Estimated by a model fitted to DFT

a film of Rh(111) (Fm-3m) on Al(111) (Fm-3m) was studied in ML-estimated r2SCAN+rVV10, where its interfacial work of separation equals 4.9 J/m².

Within ML-estimated r2SCAN+rVV10, P4/mmm MnIr(112) on F-43m AlAs(100) (remark: this method failed a lab check: work of separation) is found to have an interfacial work of separation of 2.6 J/m².

a film of Sr(10-10) (P63/mmc) on Cr(100) (Im-3m) was studied in ML-estimated r2SCAN+rVV10, where its interfacial work of separation equals 1.4 J/m².

a Sc(0001) coating on MgO(110) was studied in ML-estimated r2SCAN+rVV10 (remark: this method failed a lab check: a work of adhesion's change between two substrates), where its interfacial work of separation equals 2.4 J/m².

Within ML-estimated r2SCAN+rVV10, Fm-3m ThGe(100) on Pm-3m CsCl(100) (remark: this method failed a lab check: work of separation) is found to have an interfacial work of separation of 0.6 J/m².

Pm-3m ErMg(111) on Pm-3m PrCd(100) was studied in ML-estimated r2SCAN+rVV10, where its interfacial work of separation equals 2.1 J/m².

P63/mmc LaSeF(10-12) on P21/c As2S3(010) was studied in ML-estimated r2SCAN+rVV10, where its interfacial work of separation equals 0.5 J/m².

Within ML-estimated r2SCAN+rVV10, a film of ZrB2(11-20) (P6/mmm) on Co(10-11) (P63/mmc) is found to have an interfacial work of separation of 4 J/m².

P4/mmm MnPt(001) on Pm-3m PaIr3(110) was studied in ML-estimated r2SCAN+rVV10, where its interfacial work of separation equals 5 J/m².

a film of MoGe2(100) (Pnma) on ZnTe(100) (F-43m) was studied in ML-estimated r2SCAN+rVV10 (remark: this method failed a lab check: work of separation), where its interfacial work of separation equals 1 J/m².

a Cd(0001) coating on NaTaO3(010) was studied in ML-estimated r2SCAN+rVV10 (remark: this method failed a lab check: a work of adhesion's change between two substrates), where its interfacial work of separation equals 0.5 J/m².

Within ML-estimated r2SCAN+rVV10, a film of Ir(111) (Fm-3m) on K2PdCl4(001) (P4/mmm) (remark: this method failed a lab check: work of separation) is found to have an interfacial work of separation of 0.4 J/m².

a film of ScPt(111) (Pm-3m) on Cu2GeTe3(101) (Imm2) was studied in ML-estimated r2SCAN+rVV10, where its interfacial work of separation equals 2.1 J/m².

Within ML-estimated r2SCAN+rVV10, a Li(110) coating on YF3(010) (remark: this method failed a lab check: a work of adhesion's change between two substrates) is found to have an interfacial work of separation of 0.7 J/m².

a film of VB2(10-12) (P6/mmm) on Fe(100) (Im-3m) was studied in ML-estimated r2SCAN+rVV10, where its interfacial work of separation equals 5.5 J/m².

Within ML-estimated r2SCAN+rVV10, a film of Rh(111) (Fm-3m) on SrAg5(11-21) (P6/mmm) is found to have an interfacial work of separation of 2.8 J/m².

a film of Pt(110) (Fm-3m) on LaRh(010) (Cmcm) was studied in ML-estimated r2SCAN+rVV10, where its interfacial work of separation equals 4.1 J/m².

Fm-3m Pb(111) on P63/mmc Nb2AlC(0001) was studied in ML-estimated r2SCAN+rVV10, where its interfacial work of separation equals 2.7 J/m².

Within ML-estimated r2SCAN+rVV10, TiAl(101) on Si-ended Mo5Si3(110) (W5Si3 structure) (remark: this method has passed no lab check, and failed one on pairs that react) is found to have an interfacial work of separation of 3.4 J/m².

Within ML-estimated r2SCAN+rVV10, a film of Pd4S(100) (P-421c) on ZrGe2(010) (Cmcm) is found to have an interfacial work of separation of 3.9 J/m².

Within ML-estimated r2SCAN+rVV10, Pm-3m Cu3Au(111) on P-6m2 ZrTe(10-11) is found to have an interfacial work of separation of 2.4 J/m².

a film of Ca(110) (Fm-3m) on ZrRu(111) (Pm-3m) was studied in ML-estimated r2SCAN+rVV10, where its interfacial work of separation equals 2.7 J/m².

Within ML-estimated r2SCAN+rVV10, Ta(110) on SrMoO4(112) (scheelite structure) (remark: this method failed a lab check: a work of adhesion's change between two substrates) is found to have an interfacial work of separation of 1.9 J/m².

a film of SrF2(110) (Fm-3m) on Rb2Te(111) (Fm-3m) was studied in ML-estimated r2SCAN+rVV10, where its interfacial work of separation equals 0.3 J/m².